Crystal  Space group  Case  Theory  Remark  Trap level E_t − E_v (0/−) [eV]
GeO  No. 29  Al_Ge center  ML-r2SCAN+rVV10 with HSE06 band edges  further charges may be stable  1.37
InAl2As3  Cc  Mg on In's site  ML-HSE06  further charges may be stable  0.03
La4Si2O7Se3  No. 141  Al_La center  ML-HSE06  further charges may be stable  2.28
CuAlSeS  No. 24  H_i center  ML-r2SCAN with HSE06 band edges  further charges may be stable  1.29
ZnAlAsSe  No. 160  V_Se center  ML-r2SCAN with HSE06 band edges  further charges may be stable  1.83
V2O5  No. 62  Si_V center  ML-r2SCAN+rVV10 with HSE06 band edges  further charges may be stable  2.01
grossite CaAl4O7  -  Ni_Ca center  ML-HSE06  further charges may be stable  4.58
In3Cu3Hg4S10  Cm  Fe on Cu's site  ML-r2SCAN with HSE06 band edges  further charges may be stable  0.96
C9H11N3S2  P-1  C vacancy  ML-HSE06  further charges may be stable  3.07
Cu2HgSiSe2S2  No. 42  As_Si center  ML-r2SCAN with HSE06 band edges  further charges may be stable  1.20
CuAsO4  No. 12  Cu_As center  ML-HSE06  further charges may be stable  0.83
3C-AlN  -  P_N center  ML-HSE06  further charges may be stable  5.09
BeZnSn3Ge11N20  Cmcm  Ir on Sn's site  ML-r2SCAN with HSE06 band edges  further charges may be stable  2.02
Ba3VSe5  I4/mcm  Se vacancy  ML-r2SCAN+rVV10 with HSE06 band edges  further charges may be stable  1.35
Sr2Yb3C5N10  P-1  S on C's site  ML-r2SCAN with HSE06 band edges  further charges may be stable  0.97
Rh2Ge3Se3  No. 148  N_Se center  ML-r2SCAN with HSE06 band edges  further charges may be stable  0.03
NaBa3CaSiS4  No. 82  Gd_Na center  ML-r2SCAN+rVV10 with HSE06 band edges  further charges may be stable; 4f levels left out  2.32
Sb3AsO6  P21/m  Sb vacancy  ML-r2SCAN+rVV10 with HSE06 band edges  further charges may be stable  0.82
Be2Si2Sb3N  No. 5  V_N center  ML-DD-RSH-CAM  further charges may be stable  0.57
ZnGaAsS  No. 160  Si_As center  ML-DD-RSH-CAM  further charges may be stable  0.25
Na5Nd4Si4O16F  No. 82  Al_Si center  ML-HSE06  further charges may be stable; 4f levels left out  1.09
Sr2Si  No. 62  Al_Si center  ML-HSE06  further charges may be stable  0.55
wurtz-stannite Cu2ZnSiS4  -  N_S center  ML-HSE06  further charges may be stable  0.61
K2MgH4  No. 139  Pm_K center  ML-HSE06  further charges may be stable; 4f levels left out  4.55